A fitted model's guesses (not first-principles results):

[ML-r2SCAN] Pt₃Ru deposited on a-Al₂O₃, with 2 O/nm² at the interface (remark: a learned potential made the glass; this method failed a lab check): effective workfunction Φ_eff = 5.6 eV
[ML-r2SCAN] CdTi on amorphous HfO2 with 2 O/nm² between them (remark: a learned potential made the glass; this method failed a lab check): effective workfunction Φ_eff = 3.7 eV
[ML-r2SCAN] crystalline NbPbN₂ deposited on a-Al₂O₃ (remark: a learned potential made the glass; this method failed a lab check): effective workfunction Φ_eff = 4.2 eV
[ML-r2SCAN] Au₃La deposited on a-Al₂O₃ (remark: a learned potential made the glass; this method failed a lab check): effective workfunction Φ_eff = 3.8 eV
[ML-r2SCAN] SbTa deposited on a-HfSiO₄ (remark: a learned potential made the glass; this method failed a lab check): effective workfunction Φ_eff = 4.8 eV
[ML-r2SCAN] Cd₃Cu deposited on a-HfO₂ (remark: a learned potential made the glass; this method failed a lab check): effective workfunction Φ_eff = 3.9 eV
[ML-r2SCAN] LaMg deposited on a-ZrO₂ (remark: a learned potential made the glass; this method failed a lab check): effective workfunction Φ_eff = 3.6 eV
[ML-r2SCAN] LaIr deposited on a-Al₂O₃ (remark: a learned potential made the glass; this method failed a lab check): effective workfunction Φ_eff = 3.4 eV
[ML-r2SCAN] crystalline TaZrC₂ deposited on a-Al₂O₃, with 7 O/nm² at the interface (remark: a learned potential made the glass; this method failed a lab check): effective workfunction Φ_eff = 4.2 eV
[ML-r2SCAN] crystalline W₃Al deposited on a-ZrO₂ (remark: a learned potential made the glass; this method failed a lab check): effective workfunction Φ_eff = 3.9 eV
[ML-r2SCAN] Al3Ru on amorphous Al2O3 (remark: a learned potential made the glass; this method failed a lab check): effective workfunction Φ_eff = 3.6 eV
[ML-r2SCAN] crystalline ReTiC₂ deposited on a-HfSiO₄ (remark: a learned potential made the glass; this method failed a lab check): effective workfunction Φ_eff = 4.5 eV